Task: estimate the ML-DFT (r2SCAN) result for La2Hf3Sc3Zn2Pd (C2/m).
Answer: VLT (10 nm film) 22.8 %

Q: What does ML-DFT (r2SCAN) give for VNi3Zn2 (P4/mmm)?
A: The VLT (10 nm film) is 21.9 %.